| crystal | space group | functional | ω_p [eV] |
|---|---|---|---|
| LaPt2Mg4 | I4/mmm | ML-r2SCAN meta-GGA | 4.30 |
| Ni2Ag6Au | R-3m | ML-r2SCAN meta-GGA | 5.57 |
| CrTh2N3 | Immm | ML-r2SCAN meta-GGA | 2.30 |
| V3PtC | Imma | ML-r2SCAN meta-GGA | 2.48 |
| Sc4ZnGa6Au | Fmmm | ML-r2SCAN meta-GGA | 3.40 |
| ZrPdP | P4/nmm | ML-r2SCAN meta-GGA | 3.32 |
| Ca4AlBi | P4/mmm | ML-r2SCAN meta-GGA | 1.70 |
| Ba7Ir4 | R-3m | ML-r2SCAN meta-GGA | 2.05 |
| Sc3Ir4Al | P4/mmm | ML-r2SCAN meta-GGA | 2.64 |
| MnPdPtNi | R-3m | ML-r2SCAN meta-GGA | 5.14 |
| Sc2MgRh4Al | P4/mmm | ML-r2SCAN meta-GGA | 4.62 |
| Ca2Ir2Ga3Cu | Cm | ML-r2SCAN meta-GGA | 4.30 |
| AgTa4Te6S2 | C2/m | ML-r2SCAN+rVV10 | 2.17 |
| Pd13Y2 | P-1 | ML-r2SCAN meta-GGA | 3.38 |
| MoCr2PtSe | P4/mmm | ML-r2SCAN meta-GGA | 3.77 |
| Mg14Ga7Co4Ir8Pd4 | P2 | ML-r2SCAN meta-GGA | 2.81 |
| Y2Rh12Ge7 | P-6 | ML-r2SCAN meta-GGA | 1.97 |
| SrAl3Ge2 | P-6m2 | ML-r2SCAN meta-GGA | 4.86 |
| Sc3NiP2 | Pnma | ML-r2SCAN meta-GGA | 1.90 |
| Sn6AcTe3Se2 | C2/m | ML-r2SCAN+rVV10 | 3.16 |
| Hf3FeCo2 | P4/mmm | ML-r2SCAN meta-GGA | 4.15 |
| Ca2Ga8Mo3Au | R-3m | ML-r2SCAN meta-GGA | 2.72 |
| CaYTa2Co2Ru2 | P-6m2 | ML-r2SCAN meta-GGA | 2.70 |
| Cr2TaPt | I-4m2 | ML-r2SCAN meta-GGA | 3.12 |